Crystal; Space group; System; Theory; Remark; Result
crystalline Nb3FeC4 on amorphous HfO2 with 4.5 O/nm² between them; -; -; ML-DFT-r2SCAN; "a learned potential made the glass; this method failed a lab check"; effective work function 4.06 eV
CdVF7; P21/m; -; ML-DFT-r2SCAN; -; hole mass 6.1 m_e
rhombohedral Y4MgP2Sn; R-3m, rhombohedral; -; ML-DFT-r2SCAN; -; plasma frequency 2.68 eV
PdIn on top of CdSe(000-1); -; -; ML-DFT-r2SCAN; -; interface energy 0.66 J/m²
amorphous Se66Y34 oxynitride with 40% N; -; -; ML-DFT-r2SCAN; a learned potential made the glass; formation energy -1.65 eV/atom
amorphous Si56Ta44 oxynitride with 33% N; -; -; ML-DFT-HSE06; a learned potential made the glass; predicted gap with tail states 3.29 eV
Nb(110) on TiN(001) (rock salt structure); -; -; ML-r2SCAN+rVV10; this method failed a lab check; work of separation 2.83 J/m²
glassy Ta15.1Hf10.4Mg8O66.5; -; -; ML-r2SCAN+rVV10; a learned potential made the glass; density 7.71 g/cm³
trigonal Sr5Cu2Zn5; P31m, trigonal; -; ML-DFT-r2SCAN; -; predicted band gap 0.00 eV
Fm-3m RbBr(110) on Pc Ag2ZnSiO4(010); -; -; ML-r2SCAN+rVV10; this method failed a lab check; work of separation 0.64 J/m²
monoclinic BaCa2WCl2O5; P2, monoclinic; -; ML-DFT-HSE06; -; predicted band gap 4.86 eV
TaMnC2; R-3m; -; ML-DFT-PBEsol; -; phonon-limited resistivity at 300 K 39.3 μΩ cm
amorphous Nb0.9Zr0.1O2.45 on Ge7Sn; -; -; ML-r2SCAN with hybrid band edges; "a learned potential made the glass; this method failed a lab check"; electron barrier 1.43 eV
Zr2Pd on top of H-terminated diamond(111); -; -; ML-DFT-r2SCAN; -; interface energy 0.58 J/m²
YIr2 on top of In2AsP(001); -; -; ML-r2SCAN with HSE06 band edges; this method failed a lab check; electron barrier -0.23 eV
monoclinic SrAu2S4; P21/m, monoclinic; neutral strontium vacancy (VSr), strontium chemical potential at its upper limit; ML-DFT-r2SCAN; -; formation energy 6.97 eV